Machine-learning estimates, not calculations

Crystal & Symmetry & System & Method & Remark & Result \\
\hline
h-BN & - & defect pair of Mg incorporated on the B sublattice and Sb incorporated on the B sublattice & ML-predicted HSE06 & shallow levels aren't counted & (2+/1+) thermodynamic transition level above the valence band edge 0.64 eV \\
α-Al$_{2}$O$_{3}$ & - & defect pair of Ge incorporated on the Al sublattice and Na incorporated on the Al sublattice & estimated HSE06 & shallow levels aren't counted & (1+/0) thermodynamic transition level above the valence band edge 0.88 eV \\
4H-SiC & P63mc & In on Si's site next to a vacancy of Si & ML-estimated HSE06 & shallow levels aren't counted & (3−/4−) thermodynamic transition level above the valence band edge 3.03 eV \\
zinc-blende ZnSe & F-43m & Mn on Zn's site next to interstitial Cr & estimated HSE06 & shallow levels aren't counted & (1+/0) thermodynamic transition level above the valence band edge 1.54 eV \\
wurtzite GaN & - & defect pair of Sn incorporated on the Ga sublattice and the C interstitial & ML-estimated HSE06 & shallow levels aren't counted & (2+/1+) thermodynamic transition level above the valence band edge 1.29 eV \\
cubic Y2O3 & Ia-3 & Na on Y's site next to Ti on Y's site & ML-predicted HSE06 & shallow levels aren't counted & (1−/2−) thermodynamic transition level above the valence band edge 4.35 eV \\
Si-I & - & defect pair of a lattice vacancy and the Cr interstitial & estimated HSE06 & shallow levels aren't counted & (0/1−) thermodynamic transition level above the valence band edge 0.75 eV \\
monoclinic HfO2 & P21/c & interstitial Cr next to interstitial Hf & ML-HSE06 & shallow levels aren't counted & (2+/1+) thermodynamic transition level above the valence band edge 4.32 eV \\
alpha-quartz SiO$_{2}$ & - & defect pair of the K interstitial and the Li interstitial & estimated HSE06 & shallow levels aren't counted & (2+/0) thermodynamic transition level above the valence band edge 5.03 eV \\
ZB InP & - & defect pair of Ga incorporated on the P sublattice and Ga incorporated on the P sublattice & estimated HSE06 & shallow levels aren't counted & (2+/0) thermodynamic transition level above the valence band edge 0.62 eV \\
ZrSiO4 & I41/amd & Cl on O's site next to a vacancy of Zr & surrogate HSE06 & shallow levels aren't counted & (2+/1+) thermodynamic transition level above the valence band edge 0.76 eV \\
monoclinic Ga$_{2}$O$_{3}$ & - & defect pair of the H interstitial and the Ni interstitial & ML-estimated HSE06 & shallow levels aren't counted & (3+/2+) thermodynamic transition level above the valence band edge 2.14 eV \\
sphalerite ZnTe & - & defect pair of B incorporated on the Zn sublattice and C incorporated on the Te sublattice & estimated HSE06 & shallow levels aren't counted & (1+/1−) thermodynamic transition level above the valence band edge 0.04 eV \\
wurtzite AlN & - & defect pair of Li incorporated on the Al sublattice and the Be interstitial & surrogate HSE06 & shallow levels aren't counted & (0/2−) thermodynamic transition level above the valence band edge 5.45 eV \\
2H-MoS$_{2}$ & P6$_{3}$/mmc & defect pair of Ca incorporated on the Mo sublattice and Ta incorporated on the Mo sublattice & ML-HSE06 & shallow levels aren't counted & (0/1−) thermodynamic transition level above the valence band edge 0.21 eV \\
cassiterite (SnO$_{2}$) & - & defect pair of La incorporated on the Sn sublattice and Ti incorporated on the Sn sublattice & estimated HSE06 & shallow levels aren't counted & (2+/1+) thermodynamic transition level above the valence band edge 0.12 eV \\
rhombohedral LaAlO$_{3}$ & - & defect pair of Mg incorporated on the La sublattice and Sn incorporated on the Al sublattice & ML-HSE06 & shallow levels aren't counted & (0/1−) thermodynamic transition level above the valence band edge 5.02 eV \\
B1 MgO & - & defect pair of Fe incorporated on the Mg sublattice and Sn incorporated on the Mg sublattice & ML-estimated HSE06 & shallow levels aren't counted & (0/1−) thermodynamic transition level above the valence band edge 5.91 eV \\
zircon-type HfSiO$_{4}$ & - & defect pair of In incorporated on the Si sublattice and Na incorporated on the Si sublattice & estimated HSE06 & shallow levels aren't counted & (2+/1+) thermodynamic transition level above the valence band edge 0.22 eV \\
diamond (C) & - & defect pair of substitutional N and the Cl interstitial & ML-predicted HSE06 & shallow levels aren't counted & (0/1−) thermodynamic transition level above the valence band edge 5.1 eV \\
ordered Hf$_{0.5}$Zr$_{0.5}$O$_{2}$ & Pc & defect pair of La incorporated on the Hf sublattice and the Mn interstitial, an ordered alloy & surrogate HSE06 & shallow levels aren't counted & (3−/4−) thermodynamic transition level above the valence band edge 5.58 eV \\
monoclinic ZrO$_{2}$ & P2$_{1}$/c & defect pair of Cu incorporated on the Zr sublattice and W incorporated on the Zr sublattice & ML-HSE06 & shallow levels aren't counted & (1+/0) thermodynamic transition level above the valence band edge 1.5 eV \\
2H-WS$_{2}$ & P6$_{3}$/mmc & defect pair of K incorporated on the W sublattice and Ni incorporated on the W sublattice & ML-estimated HSE06 & shallow levels aren't counted & (1+/0) thermodynamic transition level above the valence band edge 0.02 eV \\
CuAu-type In$_{0.5}$Ga$_{0.5}$As & - & defect pair of Y incorporated on the Ga sublattice and a Ga-site vacancy, an ordered alloy & ML-estimated HSE06 & shallow levels aren't counted & (1−/2−) thermodynamic transition level above the valence band edge 0.37 eV \\
zinc-blende GaP & F-43m & Nb on Ga's site next to interstitial H & estimated HSE06 & shallow levels aren't counted & (2+/1+) thermodynamic transition level above the valence band edge 0.21 eV \\
wurtzite BeO & - & defect pair of Ag incorporated on the Be sublattice and Sb incorporated on the Be sublattice & surrogate HSE06 & shallow levels aren't counted & (0/2−) thermodynamic transition level above the valence band edge 7.04 eV \\
hexagonal La$_{2}$O$_{3}$ & P-3m1 & defect pair of Ca incorporated on the La sublattice and Sr incorporated on the La sublattice & ML-predicted HSE06 & shallow levels aren't counted & (0/2−) thermodynamic transition level above the valence band edge 0.92 eV \\
wurtzite ZnO & P63mc & C on O's site next to Lu on Zn's site & ML-HSE06 & shallow levels aren't counted & (4+/3+) thermodynamic transition level above the valence band edge 0.11 eV \\
β-Si$_{3}$N$_{4}$ & - & defect pair of Ag incorporated on the Si sublattice and I incorporated on the N sublattice & estimated HSE06 & shallow levels aren't counted & (2+/1+) thermodynamic transition level above the valence band edge 0.17 eV \\
2H-WSe$_{2}$ & - & defect pair of Ca incorporated on the W sublattice and O incorporated on the Se sublattice & estimated HSE06 & shallow levels aren't counted & (0/1−) thermodynamic transition level above the valence band edge 0.4 eV \\
cubic ZnS & - & defect pair of Ga incorporated on the S sublattice and the H interstitial & estimated HSE06 & shallow levels aren't counted & (2+/1+) thermodynamic transition level above the valence band edge 0.51 eV \\
Si$_{2}$N$_{2}$O & Cmc2$_{1}$ & defect pair of the F interstitial and the vanadium interstitial & ML-HSE06 & shallow levels aren't counted & (0/1−) thermodynamic transition level above the valence band edge 5.06 eV \\